## ClInMg₃Se₄ (space group I4/mcm, No. 140)
ML-r2SCAN+rVV10 results
n-type DOS effective mass: 0.31 m_0

## CrFeGeO₁₂V₃ (space group P1, No. 1)
ML-r2SCAN+U results
n-type DOS effective mass: 6.6 m_0

## AgF₆IrNa (space group C2/c, No. 15)
ML-r2SCAN results
n-type DOS effective mass: 12.7 m_0

## C₂H₁₂F₆N₂O₆Sb₂U₂ (space group P1̄, No. 2)
ML-r2SCAN+rVV10 results
n-type DOS effective mass: 18.4 m_0

## C28H28CuN14 (space group P-1)
ML-r2SCAN+rVV10 results
n-type DOS effective mass: 13.1 m_0

## Ba₂BiO₁₆Rh₂Tc₂Tl (space group I4̄, No. 82)
ML-r2SCAN results
n-type DOS effective mass: 6.9 m_0

## As₃B₄P (space group I4̄2m, No. 121)
ML-r2SCAN results
n-type DOS effective mass: 0.76 m_0

## Mg₄Se₆Sn (space group Cc, No. 9)
ML-r2SCAN+rVV10 results
n-type DOS effective mass: 0.30 m_0